{"formula": "orthorhombic S2Sc2Te", "sg": "Immm, #71", "xc": "ML-r²SCAN+rVV10", "mean lattice thermal conductivity with one isotope of each element at 300 K by the Boltzmann equation in r2SCAN [W/(m K)]": 6.7}